Estimated by a model fitted to DFT

When a complex of Sb occupying one Si site and O at a site normally held by N at nearest-neighbour separation in β-Si3N4 in P63/m is calculated with ML-predicted HSE06 (remark: shallow levels aren't counted), the +2/0 charge-state transition energy above the VBM is 1.91 eV.

When substitutional iodine on the oxygen sublattice beside copper at a zirconium site in monoclinic ZrO2 is calculated with ML-predicted HSE06 (remark: shallow levels aren't counted), the E(-1/-2) − E_VBM is 2.89 eV.

When the Si_Al-Cr_i pair in α-Al2O3 is calculated with ML-estimated HSE06 (remark: shallow levels aren't counted), the -2/-3 ionization level above the VBM is 7.76 eV.

When the nearest-neighbour configuration of Zr on the Al sublattice and a single O atom replacing N in wurtzite AlN is calculated with ML-HSE06 (remark: shallow levels aren't counted), the thermodynamic charge transition level (+2/+1) from the valence band is 3.62 eV.

We ran ML-predicted HSE06 on a complex of titanium substituting for zinc and a hydrogen interstitial in zinc-blende ZnSe in F-43m (remark: shallow levels aren't counted) and found that its (+3/+2) level measured from the valence band maximum is 0.53 eV.

When the V_Ga defect and a vacant Ga site side by side in monoclinic Ga2O3 is calculated with surrogate HSE06 (remark: shallow levels aren't counted), the position of the -2/-3 level above the VBM is 2.48 eV.

When a complex of cadmium at a copper site and a fluorine atom occupying an oxygen site in cuprite (Cu2O) is calculated with ML-estimated HSE06 (remark: shallow levels aren't counted), the transition level above valence band (+2/0) is 0.14 eV.

We ran ML-predicted HSE06 on a rhenium atom occupying a silicon site paired with a Sb_Si substitution in sinoite (Si2N2O) (remark: shallow levels aren't counted) and found that its position of the +3/+2 level above the VBM is 0.27 eV.

We ran estimated HSE06 on a pair made of a Sn-for-In substitution and the vanadium interstitial in bixbyite indium oxide in Ia-3, #206 (remark: shallow levels aren't counted) and found that its transition level ε(3+/4+) measured from the VBM is 1.71 eV.

When the C_Si-Cd_Si complex in SiGe, ordered as zinc blende (the real alloy is random) is calculated with ML-predicted HSE06 (remark: shallow levels aren't counted), the transition level above valence band (0/-1) is 0.2 eV.

When the Fe interstitial in the first coordination shell of a single Zn vacancy in InGaZnO4 in P2/m (an ordered alloy) is calculated with ML-estimated HSE06 (remark: shallow levels aren't counted), the transition level above valence band (+2/+1) is 0.78 eV.

We ran ML-HSE06 on the Ca_Si-Sc_Si complex in ZrSiO4 in I41/amd (remark: shallow levels aren't counted) and found that its transition level above valence band (+2/+1) is 0.22 eV.

We ran estimated HSE06 on the Na_Ca-Cl_i complex in fluorite CaF2 (remark: shallow levels aren't counted) and found that its transition level above valence band (+2/+1) is 0.55 eV.

We ran estimated HSE06 on the nearest-neighbour pair of Al occupying one Ga site and Cr at an interstitial site in wurtzite GaN in P63mc (remark: shallow levels aren't counted) and found that its E(+1/0) − E_VBM is 2.77 eV.

We ran estimated HSE06 on the first-neighbour pair formed by Mo on the Zn sublattice and the Ta-on-Zn substitution in zinc-blende ZnTe (remark: shallow levels aren't counted) and found that its transition level above valence band (+2/+1) is 0.29 eV.

When Ca at a B site paired with Y on the B site in h-BN in P63/mmc is calculated with ML-HSE06 (remark: shallow levels aren't counted), the transition level above valence band (+1/0) is 1.72 eV.

We ran ML-estimated HSE06 on a complex of substitutional Ti on the La sublattice and an Y atom occupying a La site in rhombohedral LaAlO3 in R-3c (remark: shallow levels aren't counted) and found that its transition level above valence band (0/-1) is 4.52 eV.

When a nearest-neighbor pair of a Cd atom occupying a Zn site and C substituting for O in wurtzite ZnO is calculated with surrogate HSE06 (remark: shallow levels aren't counted), the 0/-1 level, VBM-referenced is 1.99 eV.

We ran ML-predicted HSE06 on the nearest-neighbour configuration of the As_Si substitutional defect and the Co_i defect in 4H-SiC (remark: shallow levels aren't counted) and found that its transition level above valence band (+2/+1) is 1.86 eV.

We ran ML-estimated HSE06 on substitutional Ta on the Hf site as a nearest neighbour of the Lu_Zr substitutional defect in Hf0.5Zr0.5O2 in hafnia's polar orthorhombic form, with Hf and Zr in alternate (001) planes (remark: shallow levels aren't counted) and found that its transition level above valence band (-4/-5) is 5.55 eV.

When interstitial Na next to interstitial O in α-quartz SiO2 is calculated with ML-estimated HSE06 (remark: shallow levels aren't counted), the thermodynamic +1/0 level above the valence band is 2.76 eV.

When one Be atom in an interstitial position and the O monovacancy on neighbouring sites in rock-salt MgO is calculated with estimated HSE06 (remark: shallow levels aren't counted), the +4/+2 thermodynamic level (from VBM) is 1.42 eV.

When Cl at an interstitial site directly beside a vacancy left by a missing Ge atom in diamond-cubic Ge in Fd-3m is calculated with ML-estimated HSE06 (remark: shallow levels aren't counted), the transition level above valence band (0/-1) is 0.2 eV.

We ran ML-HSE06 on the N_C-Co_i complex in diamond (remark: shallow levels aren't counted) and found that its transition level above valence band (0/-1) is 5.11 eV.